## amorphous Hf66P34 oxide
ML-r2SCAN+rVV10 results
remark: a learned potential made the glass
Young's modulus: 97 GPa

## CaI6LiTl [P-31c]
ML-r2SCAN+rVV10 results
mean electron mass: 0.61 electron masses

## glassy C57W26H17 (2.476 g/cc)
ML-r2SCAN+rVV10 results
remark: a learned potential made the glass
Young's modulus: 314 GPa

## glassy Sb24Ga6Te70
an ML model of a learned potential results
density: 5.94 g/cm³

## Au in Pd at 550 K
ML-DFT-r2SCAN results
free energy of segregation to grain boundaries: -0.16 eV

## hexagonal LiPd(10-10) on NbN(10-10) (P63mc)
ML-r2SCAN+rVV10 results
remark: this method failed a lab check
work of separation: 2.70 J/m²

## glassy Hf0.72Sr0.28O0.807N0.609
ML-r2SCAN+rVV10 results
remark: a learned potential made the glass
density: 8.15 g/cm³

## InPtSi5 [P4/mmm]
ML-DFT-r2SCAN results
plasma frequency: 5.41 eV